Learned estimates of DFT results for materials that may not exist:

TaVPd2Pt2Rh2 [P4/mmm] | ML-DFT (r2SCAN) | total magnetic moment per atom: 0.002 μ_B/atom
Li3La7Fe2O16 [Cm] | ML-DFT (r2SCAN) | maximum shear piezoelectric coefficient d: 9.7 pC/N